compound  symmetry  case  theory  remark  result
Cu2MgSnTe4  I-42m, tetragonal  (103) surface  ML-r2SCAN  -  IP 5.0 eV
In2AlSb3  I-4m2, tetragonal  V_{In} defect, in the growth environment that most promotes this defect  ML-r2SCAN+rVV10 with HSE06 band edges  further charges may be stable  defect formation energy with EF halfway between the VBM and CBM 1.9 eV
Sc4V5Cd6Te9Se6  Pm, monoclinic  -  ML-r2SCAN+rVV10  -  estimated band-gap energy 0.0 eV
interface between Na(110) and scheelite-structured SrMoO4(001)  -  -  ML-r2SCAN+rVV10 with HSE06 band edges  -  electron injection barrier 0.3 eV
Sr8La4Bi7P  Ama2  -  ML-r2SCAN+rVV10  -  estimated band-gap energy 0.0 eV
K3MgBi2Br11  C2/c, monoclinic  (001) surface, from the bulk band edges  ML-HSE06  -  IP 7.2 eV
CaYPt2  P4/mmm, tetragonal  -  ML-PBEsol + SOC  -  electron-phonon resistivity at 300 K 8 μΩ cm
SrSn2S3  C2/m, monoclinic  (001) surface  ML-r2SCAN+rVV10  -  surface energy γ 0.3 J/m2
Hf6Ru2Ni5Al16  I4/mmm  -  ML-r2SCAN  -  K0 147 GPa
interface between V and AlGaN2(10-10)  -  -  ML-r2SCAN with HSE06 band edges  this method failed a lab check  electron injection barrier 1.4 eV
Ca5LaAg5  P21/m  -  ML-r2SCAN  -  plasma frequency 2.8 eV
ordered HgSe0.25S0.75  P-43m, cubic  V_{Hg}^{0} defect, Hg-rich  ML-r2SCAN  -  defect formation energy 1.7 eV
V2O5(001) (P2_1/m) on a SrIn2P2(0001) (P6_3/mmc) substrate  -  -  ML-r2SCAN+rVV10 with HSE06 band edges  -  valence band offset (V2O5 relative to SrIn2P2) -2.3 eV
IrO2(110)/1L-SnS2 junction  -  -  ML-r2SCAN+rVV10 with HSE06 band edges  this method failed a lab check  electron injection barrier 0.9 eV
interface between In(101) and Al-terminated 211 MAX-structured Ti2AlC(0001)  -  -  ML-r2SCAN+rVV10  this method failed a lab check  interfacial work of separation 1.5 J/m2
amorphous In71Te29 oxide  -  -  ML-r2SCAN+rVV10  a learned potential made the glass  mass density (ρ) 6.4 g/cm^3